Estimates for ideal, clean interfaces

Calculations on cubic LaH₂ (111) on top of trigonal SrMg₂Bi₂ (0001) with ML-estimated r²SCAN+rVV10 (remark: this method failed a lab check: work of separation) yield a work of separation of 1 J/m².

Calculations on orthorhombic Ti₃B₄ (001) on top of orthorhombic Zr₃AlN (021) with ML-estimated r²SCAN+rVV10 yield a work of separation of 3.2 J/m².

Calculations on cubic GaAs (100) on top of cubic AlP (111)A with ML-estimated r²SCAN+rVV10 yield a work of separation of 1.2 J/m².

Calculations on Cd(0001) on PbWO4(101) (scheelite structure) with ML-estimated r²SCAN+rVV10 (remark: this method failed a lab check: a work of adhesion's change between two substrates) yield a work of separation of 0.4 J/m².

With ML-estimated r²SCAN+rVV10, we obtain for Fm-3m HfN(100) on Fm-3m Pb(100) a work of separation of 1.3 J/m².

Calculations on tetragonal Li₂CN₂ (101) on top of orthorhombic K₂S₃ (100) with ML-estimated r²SCAN+rVV10 yield a work of separation of 0.3 J/m².

With ML-estimated r²SCAN+rVV10, we obtain for cubic TaC (100) on top of cubic RbCl (100) (remark: this method failed a lab check: work of separation) a work of separation of 0.4 J/m².

Calculations on Pnma K2SO4(100) on R-3 CrCl3(0001) with ML-estimated r²SCAN+rVV10 yield a work of separation of 0.2 J/m².

With ML-estimated r²SCAN+rVV10, we obtain for body-centered cubic Mo (110) on top of C15 PrPt₂ (110) a work of separation of 3.8 J/m².

Calculations on tetragonal MoSi₂ (001) on top of B1 CdO (100) with ML-estimated r²SCAN+rVV10 (remark: this method failed a lab check: work of separation) yield a work of separation of 3.1 J/m².

With ML-estimated r²SCAN+rVV10, we obtain for orthorhombic HfSi₂ (021) on top of trigonal Ag₂F (01-11) a work of separation of 1.8 J/m².

Calculations on rhombohedral RbTmS₂ (0001) on top of monoclinic PbTi₃O₇ (001) with ML-estimated r²SCAN+rVV10 yield a work of separation of 0.7 J/m².

With ML-estimated r²SCAN+rVV10, we obtain for orthorhombic CuTe (001) on top of rhombohedral NaHoS₂ (10-14) (remark: this method failed a lab check: work of separation) a work of separation of 0.3 J/m².

With ML-estimated r²SCAN+rVV10, we obtain for BaO (001) (rock salt type) covered by TiN (001) (remark: this method failed a lab check: a work of adhesion's change between two substrates) a work of separation of 0.8 J/m².

With ML-estimated r²SCAN+rVV10, we obtain for SnO₂ (101) (rutile type) covered by Ca (111) (remark: this method failed a lab check: a work of adhesion's change between two substrates) a work of separation of 4.1 J/m².

Calculations on cubic BaMoO₃ (110) on top of orthorhombic NiFe₂O₄ (100) [spinel (110)] with ML-estimated r²SCAN+rVV10 (remark: this method failed a lab check: work of separation) yield a work of separation of 3 J/m².

Calculations on TiAl-terminated Ti₃AlC (001) (antiperovskite type) covered by CoAl (110) with ML-estimated r²SCAN+rVV10 (remark: this method has passed no lab check, and failed one on pairs that react) yield a work of separation of 3.5 J/m².

With ML-estimated r²SCAN+rVV10, we obtain for Pm-3m Ti3AlC(100) on F-43m BP(100) (remark: this method failed a lab check: work of separation) a work of separation of 3.8 J/m².

With ML-estimated r²SCAN+rVV10, we obtain for La-terminated La₂SiO₅ (010) (X1 oxyorthosilicate type) covered by Hf (0001) (remark: this method failed a lab check: a work of adhesion's change between two substrates) a work of separation of 1.9 J/m².

With ML-estimated r²SCAN+rVV10, we obtain for cubic YSe (100) on top of cubic LiBr (100) (remark: this method failed a lab check: work of separation) a work of separation of 0.4 J/m².

With ML-estimated r²SCAN+rVV10, we obtain for NaCl-type LaBi (100) on top of NaCl-type LiH (100) (remark: this method failed a lab check: work of separation) a work of separation of 0.4 J/m².

With ML-estimated r²SCAN+rVV10, we obtain for Fd-3m LuRh2(110) on P63/mmc Ti3Al(0001) a work of separation of 4.8 J/m².

With ML-estimated r²SCAN+rVV10, we obtain for TaN (10-10) [P-62m] on top of t-HfO₂ (001) (remark: this method failed a lab check: work of separation) a work of separation of 2.6 J/m².

With ML-estimated r²SCAN+rVV10, we obtain for hexagonal Cd (10-10) on top of orthorhombic K₂SO₄ (001) (remark: this method failed a lab check: work of separation) a work of separation of 0.3 J/m².